MgCoGa in P4$_{2}$/mmc, (102) surface plane by ML-r²SCAN => work function Φ 4.00 eV
La$_{2}$CuSn in P2$_{1}$/m, (001) surface plane by ML-r²SCAN => work function Φ 2.34 eV
V$_{2}$PdN in Pmmn, (011) surface plane by ML-r²SCAN => work function Φ 4.08 eV
Ti4CuAg in P4/mmm, (100) surface by ML-r²SCAN => work function Φ 3.48 eV
Fe$_{5}$Ge$_{3}$ in P6$_{3}$/mcm, (10$\bar{1}$2) surface plane by ML-GGA-PBEsol => work function Φ 4.68 eV
TaBe$_{5}$Zn$_{2}$FeMo$_{2}$ in Pmmn, (001) surface plane by ML-r²SCAN => work function Φ 4.55 eV
WIr$_{3}$Ge$_{2}$ in I4mm, (110) surface plane by ML-r²SCAN => work function Φ 4.85 eV
La5Ge3Se in P63/mcm, (10-12) surface by ML-r2SCAN+rVV10 => work function Φ 2.80 eV
Ba$_{6}$Ca$_{4}$Si$_{3}$Sn$_{15}$Ge$_{2}$ in Pm, (001) surface plane by ML-r2SCAN+rVV10 => work function Φ 3.56 eV
CaIn$_{5}$ in P6/mmm, (10$\bar{1}$2) surface plane by ML-LDA => work function Φ 4.00 eV
TaMnNbFeTe$_{4}$ in P4mm, (100) surface plane by ML-r²SCAN => work function Φ 4.43 eV
Ba$_{4}$AgGa$_{3}$ in Pmm2, (100) surface plane by ML-r²SCAN => work function Φ 2.30 eV
Ni$_{3}$Sn$_{2}$Pd$_{2}$F$_{13}$ in Ama2, (100) surface plane by ML-r²SCAN => work function Φ 5.90 eV
Ba$_{7}$ZnSe$_{5}$ in Cmcm, (010) surface plane by ML-r2SCAN+rVV10 => work function Φ 2.40 eV
Ti$_{14}$Cu$_{3}$Ru$_{4}$Rh$_{3}$ in P$\bar{1}$, (010) surface plane by ML-r²SCAN => work function Φ 4.25 eV
Zn2AlO2 in R-3m, (01-12) surface by ML-r²SCAN => work function Φ 4.06 eV
Zr$_{5}$Ge$_{2}$Au$_{2}$ in Cmce, (201) surface plane by ML-r²SCAN => work function Φ 3.97 eV
Ru$_{2}$IrSi in P2, (11$\bar{1}$) surface plane by ML-r²SCAN => work function Φ 4.98 eV
Fe$_{3}$SnSi in P6$_{3}$/mmc, (10$\bar{1}$2) surface plane by ML-r²SCAN => work function Φ 4.40 eV
Nb$_{2}$As in P4$_{2}$/mnm, (111) surface plane by ML-GGA-PBEsol => work function Φ 4.03 eV
Ca2CuAl in F-43m, (110) surface by ML-r²SCAN => work function Φ 2.78 eV
LaPd$_{2}$Au$_{3}$ in Imm2, (100) surface plane by ML-r²SCAN => work function Φ 4.21 eV
Nb$_{5}$Si$_{4}$ in Pnma, (011) surface plane by ML-GGA-PBEsol => work function Φ 4.35 eV
InGa2Bi3Te6 in Ima2, (010) surface by ML-r²SCAN => work function Φ 4.29 eV
BaSr$_{9}$Ca$_{2}$ in P4/mmm, (212) surface plane by ML-r²SCAN => work function Φ 2.61 eV
CaLa$_{2}$HfIrPd$_{10}$ in Pm, (010) surface plane by ML-r²SCAN => work function Φ 3.81 eV
Tb$_{5}$Si$_{3}$C in P6$_{3}$/mcm, (0001) surface plane by ML-GGA-PBEsol => work function Φ 2.56 eV
rhodium metal (Rh) in P6$_{3}$/mmc, (0001) surface plane by ML-r²SCAN => work function Φ 5.16 eV
Hf$_{3}$AlSi$_{2}$ in Cmcm, (010) surface plane by ML-r2SCAN+D4 => work function Φ 4.17 eV
Cu2SeIn in Fm-3m, (100) surface by ML-r²SCAN => work function Φ 4.49 eV
calcium disilicide (CaSi$_{2}$) in P$\bar{3}$m1, (0001) surface plane by ML-r²SCAN => work function Φ 2.90 eV
FrSc$_{4}$AlN$_{7}$ in P3, (0001) surface plane by ML-r2SCAN+rVV10 => work function Φ 2.18 eV